Estimated by a model fitted to DFT

Fm-3m rubidium sulfide (111) on a R-3m cesium dichloroiodide (01-12) substrate by ML-estimated r2SCAN+rVV10 -> interface separation energy 0.21 J m⁻²